Mn1 O8 Sb1 Y2 in I$\bar{4}$m2, no. 119 by ML-r²SCAN+U shifted to the HSE06 gap => direct absorption onset at α = 1 μm⁻¹ 3.4 eV